Surrogate-model predictions

| formula | method | remark | work of separation [J/m²] |
|---|---|---|---|
| CsCl-type LiTl(110)/rhombohedral RbDyO$_{2}$(10$\bar{1}$4) interface | ML-r²SCAN+rVV10 | this method failed a lab check: work of separation | 0.8 |